In0.75Ga0.25As0.75Sb0.25/Ga0.625In0.375As heterostructure, coherently strained to (001)-oriented InP
functional: ML-HSE06 with spin–orbit coupling
remark: this method failed a lab check
CBO (In0.375Ga0.625As relative to In0.75Ga0.25As0.75Sb0.25): 0.0 eV

single-layer SnSe on a Rh (110) electrode
functional: ML-r2SCAN+rVV10
work of separation without relaxation: 3.9 J/m2

hexagonal MoTe2 (0001) on Ca3V2O8 (201)
functional: ML-r2SCAN+rVV10
remark: this method failed a lab check
work of interfacial separation: 0.3 J/m2

triclinic AlO13SrY7 [P-1], temperature: 300 K
functional: ML-r2SCAN
kL (no isotope scattering): 3.2 W/mK

LiPb3SiSe4Cl3 [P63], P on Se's site
functional: an ML model of the study of a defect (r2SCAN, against HSE06's band edges, with one trapped carrier's self-interaction removed)
remark: further charges may be stable
defect formation energy for a midgap Fermi level, minimized over the allowed atomic chemical potentials: 0.8 eV

tetragonal AlCd2O6Pa [P4/mbm]
functional: ML-r2SCAN
remark: without LO-TO splitting
maximum zone-center phonon frequency (no LO-TO splitting): 778 cm^-1

hexagonal Fe6GaTa [P63/mmc]
functional: ML-r2SCAN+rVV10
estimated bandgap energy: 0.0 eV

rhombohedral BiPb2Te4 (10-17) [R-3m]
functional: ML-r2SCAN
surface energy: 0.2 J/m2

Cu [Fm-3m], dilute Ti solute
functional: ML-r2SCAN
impurity solution energy relative to its pure element: 0.3 eV

interface between Cr (110) and TeO2 (100)
functional: ML-r2SCAN+rVV10 with HSE06 band edges
electron Schottky barrier: 1.8 eV

Hf2Au/AlGaN2 (0001) interface
functional: ML-r2SCAN with HSE06 band edges
remark: this method failed a lab check
electron Schottky barrier: 1.4 eV

Ti17S18 [C2], neutral S vacancy, S-rich
functional: ML-r2SCAN
formation energy: 3.9 eV

hexagonal IMo3Na2O11Tb [P63/m]
functional: ML-r2SCAN
hole effective mass: 6 m_e

hexagonal P12Ru19Y5 [P-62m], neutral P monovacancy, in the phosphorus-rich limit
functional: ML-r2SCAN
formation energy: 4.1 eV

amorphous Co78Hf13Si9
functional: ML-r2SCAN
remark: a learned potential made the glass; the modulus is about 15% above a fully relaxed glass's
tensile modulus: 155 GPa

amorphous SiMgON (26.5 at.% Si, 13.1 at.% Mg, 48.9 at.% O and 11.5 at.% N)
functional: ML-r2SCAN
remark: a learned potential made the glass
static dielectric constant ε0: 6.9

Ba3V2O8 (0001)/MgO (100) heterostructure
functional: ML-r2SCAN+rVV10 with HSE06 band edges
VBO (Ba3V2O8 relative to MgO): -1.0 eV

hexagonal Cu3InN3 [P63/mmc]
functional: ML-r2SCAN
formation enthalpy: 0.3 eV/atom

Sr/InAlAs2 (001) interface
functional: ML-r2SCAN
interfacial energy γ: -2.5 J/m2

Zr2Ru3OsSi2 [R3m], (11-20) surface
functional: ML-r2SCAN
surface energy: 2.3 J/m2

monoclinic Br3Fr6I2 [C2/m]
functional: ML-PBEsol with spin–orbit coupling
room-temperature resistivity: 59 μΩ-cm

TlMnO4·3H2O [P63mc]
functional: ML-r2SCAN+rVV10
remark: without LO-TO splitting
maximum zone-center phonon frequency (no LO-TO splitting): 3750 cm^-1

triclinic As4CdGa2Ge [P-1]
functional: ML-HSE06
estimated bandgap energy: 0.8 eV

tetragonal Br5IPdRb2 [I4mm]
functional: ML-HSE06
estimated bandgap energy: 0.9 eV

triclinic BaCs4Po2S4Se2Ta2 [P-1]
functional: ML-r2SCAN+rVV10
estimated bandgap energy: 1.8 eV

Al3Ni10Au5 [P4/mmm], (111) surface
functional: ML-r2SCAN
workfunction: 4.7 eV

crystalline Ta3Lu/a-Al2O3
functional: ML-r2SCAN
remark: a learned potential made the glass
ideal work of separation with unrelaxed surfaces: 3.8 J/m2

amorphous Sc2O3 on In2AsP
functional: ML-r2SCAN with hybrid band edges
remark: a learned potential made the glass; this method failed a lab check
CBO (Sc2O3 relative to In2AsP): 2.9 eV

orthorhombic S3O9 (sulfur trioxide trimer) [Pna21], (011)-oriented surface, from the bulk band edges
functional: ML-HSE06
ionization potential (IP): 11.0 eV

VWNi2Pd2 [Pmm2]
functional: ML-r2SCAN
plasma frequency ωp: 4.1 eV

amorphous Ti-Se-Ga-S (38 at.% Se, 14 at.% Ga and 7 at.% S, balance Ti)
functional: ML-r2SCAN+D3
remark: a learned potential made the glass
energy of formation per atom: -1.3 eV/atom

MoSe2 (0001)/Cs2HgO2 (001) heterostructure
functional: ML-r2SCAN+rVV10 with HSE06 band edges
VBO (MoSe2 relative to Cs2HgO2): -0.3 eV